Output of a DFT surrogate for real and hypothetical materials (not simulated directly):

At the ML-r²SCAN level, Cu2HfMg (Fm-3m) shows a resistivity ρ at 300 K of 15 μΩ-cm. At the ML-r²SCAN level, V3O (P4_2/mnm) shows a resistivity ρ at 300 K of 60 μΩ-cm. At the ML-r²SCAN level, MnRhZn6 (P-6m2) shows a resistivity ρ at 300 K of 24 μΩ-cm. At the ML-r²SCAN level, Ti3InN (C2/m) shows a resistivity ρ at 300 K of 71 μΩ-cm.